Estimates from a network trained on simulations for possibly hypothetical materials

Within ML-r2SCAN+rVV10, quasi-harmonic to first order, Pb2MgSiTe4 in I-42m is found to have a direction-averaged linear expansion coefficient αL(300 K) computed with the r2SCAN functional of 14.8 ppm/°C. Within ML-r2SCAN+rVV10, Na2Mg(Ag2P2O7)2·4H2O in No. 11 is found to have an average electron effective mass of 0.56 m_0. GeSe (001)/Sb2Te2Se (0001) was studied in ML-r2SCAN+rVV10 with HSE06 band edges, where its VBM of GeSe relative to Sb2Te2Se equals -0.04 eV. Y18MnMo5O36 (yttrium manganese molybdenum oxide) in No. 1 was studied in ML-r2SCAN+U and HSE06, where its εs equals 14.4.